Calculated results with some random noise added

Q: What does approximate HSE06 give for a vacancy of Al next to a vacancy of O in θ-Al2O3?
A: The position of the +2/+1 level above the VBM is -0.1 eV.

Q: What does approximate HSE06 give for Sr on the Zr sublattice paired with the C-on-O substitution at nearest-neighbour distance in monoclinic ZrO2 in P21/c?
A: The E(0/-1) − E_VBM is 3.26 eV.

Task: estimate the approximate HSE06 result for the 1NN complex of the F_i defect with C on the O sublattice in α-quartz SiO2 (remark: C_O–F_i(+3) can rearrange into a lower defect; C_O–F_i(+3) may not be converged; C_O–F_i can rearrange into a lower defect; the host may rearrange around C_O–F_i(+3)).
Answer: +3/+1 charge-state transition energy above the VBM 1.07 eV

Task: estimate the approximate HSE06 result for a complex of Zn at a site normally held by Ga and Li substituting for Ga at nearest-neighbour separation in β-Ga2O3 (remark: the host may rearrange around Li_Ga–Zn_Ga(+1)).
Answer: transition level above valence band (+1/0) 1.15 eV

Task: estimate the approximate HSE06 result for Al substituting for Mg next to a missing Mg atom in rock-salt MgO.
Answer: thermodynamic 0/-1 level above the valence band 1.18 eV

Q: What does approximate HSE06 give for one S atom in place of a host O atom directly beside the Ti_Hf substitutional defect in baddeleyite-type HfO2 (remark: S_O–Ti_Hf(+6) may not be converged; the host may rearrange around S_O–Ti_Hf(+6))?
A: The (+6/+4) level measured from the valence band maximum is 0.74 eV.

Task: estimate the approximate HSE06 result for a complex of the V_Al defect and a single Be atom replacing Al at nearest-neighbour separation in zinc-blende AlAs in F-43m (remark: Be_Al–v_Al can rearrange into a lower defect).
Answer: position of the -3/-4 level above the VBM 1.98 eV

Task: estimate the approximate HSE06 result for a N vacancy beside B substituting for Al in wurtzite AlN (remark: B_Al–v_N can rearrange into a lower defect).
Answer: (+1/0) level measured from the valence band maximum 4.17 eV

Task: estimate the approximate HSE06 result for substitutional Sc on the Hf sublattice next to Ta replacing a Hf atom in HfZrO4 in Pc (an ordered alloy).
Answer: E(+1/0) − E_VBM 0.79 eV

Task: estimate the approximate HSE06 result for a vacancy on the B sublattice as a nearest neighbour of S occupying one N site in zinc-blende BN (remark: S_N–v_B(0) has rearranged away from the named sites).
Answer: 0/-1 ionization level above the VBM 2.9 eV

Q: What does approximate HSE06 give for Si on Ga's site next to interstitial N in wurtzite GaN in P63mc?
A: The transition level for +2/+1 relative to the VBM is 1.34 eV.

Task: estimate the approximate HSE06 result for a complex of a N atom occupying an O site and Si at a Ge site in rutile GeO2 in P42/mnm.
Answer: position of the 0/-1 level above the VBM 1.86 eV

Task: estimate the approximate HSE06 result for S on the O site paired with a Sn_Zn substitution in wurtzite ZnO.
Answer: transition level above valence band (+2/0) 2.88 eV

Q: What does approximate HSE06 give for P on Si's site next to a vacancy of O in zircon-type ZrSiO4?
A: The transition level above valence band (0/-1) is 5.87 eV.

Task: estimate the approximate HSE06 result for B on Si's site next to interstitial O in beta-Si3N4 (remark: B_Si–O_i(0) can rearrange into a lower defect; B_Si–O_i can rearrange into a lower defect).
Answer: thermodynamic charge transition level (0/-1) from the valence band 1.54 eV

Task: estimate the approximate HSE06 result for P at a site normally held by S next to one Cl atom in place of a host S atom in bulk 2H-MoS2.
Answer: ε(0/-1) above the valence band maximum 1.44 eV

Q: What does approximate HSE06 give for nitrogen at an oxygen site paired with a V_La vacancy in rhombohedral LaAlO3?
A: The ε(+1/-3) above the valence band maximum is 2.09 eV.

Q: What does approximate HSE06 give for a vacancy left by a missing O atom next to one F atom in place of a host O atom in wurtzite BeO in P63mc (remark: F_O–v_O(-2) has rearranged away from the named sites)?
A: The -1/-2 level relative to the VBM is 9.34 eV.

Q: What does approximate HSE06 give for Mg in place of one Si atom beside substitutional Al on the Si sublattice in 4H-SiC?
A: The energy of the -2/-3 transition above the valence band top is 1.7 eV.

Q: What does approximate HSE06 give for a nearest-neighbor pair of a Zn_Sn substitution and substitutional N on the O sublattice in rutile SnO2?
A: The +3/+2 thermodynamic level (from VBM) is 1.62 eV.

Task: estimate the approximate HSE06 result for a Mg_In substitution next to a vacant In site in bixbyite In2O3 (remark: Mg_In–v_In(-4) may not be converged).
Answer: -3/-4 thermodynamic level (from VBM) 2.69 eV

Task: estimate the approximate HSE06 result for a complex of the Zr_Sc substitutional defect and the Mg_Sc substitutional defect at nearest-neighbour separation in C-type Sc2O3.
Answer: 0/-2 charge-state transition energy above the VBM 5.07 eV

Q: What does approximate HSE06 give for the In monovacancy and Si on the Ga sublattice side by side in In0.5Ga0.5As, with In and Ga in alternate (001) planes (the real alloy is mostly random) (remark: Si_Ga–v_In(-1) can rearrange into a lower defect; Si_Ga–v_In can rearrange into a lower defect)?
A: The (0/-1) level measured from the valence band maximum is 0.5 eV.

Q: What does approximate HSE06 give for a complex of S in place of one Si atom and a N interstitial in diamond cubic Si in Fd-3m?
A: The transition level above valence band (+1/0) is 1.16 eV.